{"compound": "hexagonal intermetallic Zr9Ti4Ni", "space_group": "P6_3/mmc", "method": "ML-r2SCAN meta-GGA", "bulk modulus B0 [GPa]": 100}
{"compound": "monoclinic lead calcium molybdenum oxide (Pb2CaMoO6)", "space_group": "P2_1/c", "system": "T = 300 K", "method": "ML-r2SCAN meta-GGA", "κ_lat without phonon-isotope scattering [W/(m·K)]": 1.04}
{"compound": "tetragonal intermetallic TiVCo2Pt4", "space_group": "I4/mmm", "method": "ML-r2SCAN meta-GGA", "predicted band-gap energy [eV]": 0.00}
{"compound": "cubic strontium beryllium telluride (SrBe3Te4)", "space_group": "P-43m", "system": "(210) facet", "method": "ML-r2SCAN+rVV10", "surface energy per unit area [J m-2]": 0.45}
{"compound": "cubic Pd(100) on top of hexagonal MgTe(10-10)", "method": "ML-r2SCAN+rVV10 with HSE06 band edges", "remark": "this method failed a lab check", "φBn [eV]": 1.77}
{"compound": "rhombohedral ordered Cs0.5K2Rb0.5UCl6", "space_group": "R3", "method": "ML-r2SCAN+U+rVV10", "electron effective mass [m0]": 4.5}
{"compound": "Hf6Pt2NO", "space_group": "Pnma", "system": "(001) surface", "method": "ML-r2SCAN meta-GGA", "vacuum work function [eV]": 3.28}
{"compound": "GaAs0.1875Sb0.8125/AlAs0.3125Sb0.6875 on ZnTe(001)", "method": "ML-HSE06+SOC", "remark": "this method failed a lab check", "conduction band lineup (AlAs0.3125Sb0.6875 measured from GaAs0.1875Sb0.8125) [eV]": 0.45}
{"compound": "Li5In3SnSe9", "space_group": "R-3", "method": "ML-r2SCAN meta-GGA", "bulk modulus B0 [GPa]": 35.7}
{"compound": "tetragonal SrS2(100)/cubic BaSnO3(100) stack, coincidence cell 2", "method": "ML-r2SCAN+rVV10 with HSE06 band edges", "valence band lineup (SrS2 measured from BaSnO3) [eV]": 2.95}
{"compound": "interface between Bi(0001) and Y2SiO5(001)", "method": "ML-r2SCAN+rVV10", "remark": "this method failed a lab check", "work of separation W_sep [J m-2]": 0.42}
{"compound": "monoclinic lead scandium oxide (Pb8Sc8O19)", "space_group": "Cm", "method": "ML-r2SCANh", "low-frequency dielectric constant": 32.9}
{"compound": "melt-quenched amorphous B22K11.2Zr6.5Al3.5O56.8", "method": "ML-r2SCAN+rVV10", "remark": "a learned potential made the glass", "gravimetric density [g/cm^3]": 2.65}
{"compound": "orthorhombic calcium barium silicide (CaBa2Si)", "space_group": "Pnma", "method": "ML-r2SCAN meta-GGA", "predicted band-gap energy [eV]": 0.00}
{"compound": "Ta3Sb/SiGe(110) interface", "method": "ML-r2SCAN with HSE06 band edges", "remark": "this method failed a lab check", "φBn [eV]": 0.61}
{"compound": "rhombohedral Ba2CuO2Br", "space_group": "R-3m", "method": "ML-r2SCAN and r2SCAN+rVV10", "high-frequency relative permittivity": 3.57}